Estimates for ideal, clean interfaces

ML-predicted r2SCAN+rVV10 predicts that calcium fluoride (111) (Fm-3m) with a strontium yttrium oxide (001) (Pnma) overlayer has an ideal work of separation (W<sub>sep</sub>) of 0.99 J/m2. ML-predicted r2SCAN+rVV10 gives aluminum(111) (Fm-3m) with a HoHg(100) (Pm-3m) overlayer an ideal work of separation (W<sub>sep</sub>) of 2.39 J/m2. ML-predicted r2SCAN+rVV10 gives AgCu<sub>2</sub>PS<sub>4</sub>(010) (Pmn2<sub>1</sub>) with a vanadium diboride (10-11) (P6/mmm) overlayer (remark: this method failed a lab check: work of separation) an ideal work of separation (W<sub>sep</sub>) of 1.26 J/m2. ML-predicted r2SCAN+rVV10 predicts that aluminum nitride (10-10) (P6<sub>3</sub>mc) with a Pt<sub>2</sub>Ge<sub>3</sub>(100) (Pnma) overlayer (remark: this method failed a lab check: work of separation) has an ideal work of separation (W<sub>sep</sub>) of 1.85 J/m2. ML-predicted r2SCAN+rVV10 gives vanadium dihydride (111) (Fm-3m) with a zirconium trialuminide (101) (I4/mmm) overlayer an ideal work of separation (W<sub>sep</sub>) of 2.26 J/m2. ML-predicted r2SCAN+rVV10 gives P6/mmm ThIr5(10-10) on I-42d CuGaSe2(110) (remark: this method failed a lab check: work of separation) an ideal work of separation (W<sub>sep</sub>) of 2.44 J/m2. ML-predicted r2SCAN+rVV10 predicts that terbium monotelluride (100) (Fm-3m) with an Y<sub>5</sub>Ge<sub>3</sub>(10-10) (P6<sub>3</sub>/mcm) overlayer has an ideal work of separation (W<sub>sep</sub>) of 1.45 J/m2. ML-predicted r2SCAN+rVV10 predicts that germanium telluride (111) (Fm-3m) with a RbLuO<sub>2</sub>(10-14) (R-3m) overlayer has an ideal work of separation (W<sub>sep</sub>) of 0.8 J/m2.